Compound; Symmetry; Functional; Remark; Maximum zone-center phonon frequency (no LO-TO splitting) [cm^-1]
tetragonal Sr2CoScAsO3; No. 129; ML-r²SCAN; without LO-TO splitting; 682
cubic K2Tl4SO4; No. 216; ML-r²SCAN+rVV10; without LO-TO splitting; 686
rhombohedral Zr5Zn2B3; No. 166; ML-r²SCAN; without LO-TO splitting; 562
CsCaAs; C2/m; ML-r²SCAN+rVV10; without LO-TO splitting; 218
Ba4SrTe5; R-3m; ML-r²SCAN+rVV10; without LO-TO splitting; 145
rhombohedral RhIn2AlO6; No. 146; ML-r²SCAN; without LO-TO splitting; 672
Cs3Pr3Y2Te6Se4; R-3m; ML-r²SCAN+rVV10; without LO-TO splitting; 201
CaAg2F9; P321; ML-r²SCAN; without LO-TO splitting; 560
orthorhombic BTeS; No. 65; ML-r²SCAN+rVV10; without LO-TO splitting; 959
monoclinic NaAg2Bi3S6; No. 12; ML-r²SCAN+rVV10; without LO-TO splitting; 255
triclinic Y2HfO5; No. 2; ML-r²SCAN+rVV10; without LO-TO splitting; 735
tetragonal HfTa7ZnAu7; No. 109; ML-r²SCAN; without LO-TO splitting; 208